# Properties predicted by machine learning for possibly hypothetical materials

ML-r2SCAN gives La2Rh4Ga3Sn (P-4m2) a TD of 229 K.